Estimated by a model fitted to DFT

Cu2O (Pn-3m), interstitially diffusing Al, q = +3, cuprite
functional: ML-estimated r2SCAN
diffusion barrier: 0.66 eV

LiTaO3 (R3c), diffusing Ge interstitials in charge state 0, rhombohedral
functional: ML-predicted r2SCAN
kinetic barrier to long-range diffusion: 0.84 eV

tetragonal SrTiO3, As on O's site next to N on O's site
functional: surrogate HSE06
remark: shallow levels aren't counted
ε(+8/+6) referenced to the valence band edge: 1.08 eV

c-silicon, Pt at a substitutional site neighboring the vanadium interstitial
functional: ML-hybrid DFT (HSE06)
complex binding energy (positive if bound) for Pt_Si^1- + vanadium_i^1+ -> (Pt_Si-vanadium_i)^0: 1.47 eV

3C-SiC, complex of Ge at a Si site and a S_Si substitution
functional: ML-HSE06
remark: shallow levels aren't counted
transition level above valence band (+2/+1): 1.74 eV

zinc-blende GaP (F-43m), nearest-neighbour configuration of an extra Cl atom between lattice sites and one Nb atom in place of a host Ga atom
functional: ML-estimated HSE06
binding energy of the +1 complex: 0.94 eV

AlN (P63mc), interstitial As atoms carrying total charge +3, wurtzite
functional: surrogate HSE06
rate-limiting migration barrier: 1.76 eV

anatase TiO2, O-site P with an adjacent O vacancy, q = +1
functional: ML-estimated r2SCAN
energy barrier for diffusion (excluding formation): 2.1 eV